Estimates, from a fitted model

Table. ML-estimated electron affinity [electron-volts].
BaCl$_4$: 3.70
Cu$_{1.26}$Ag$_{0.54}$S: 3.59
InAs0.69P0.31: 4.57
NiCs: 1.88
NaSr$_2$CI$_3$N$_2$ (space group Fd$\bar{3}$m, #227): 1.61
P2Se2.85S0.15: 3.74
SCl$_2$: 4.07
Br1 Ge6 H3 N2 S1: 3.52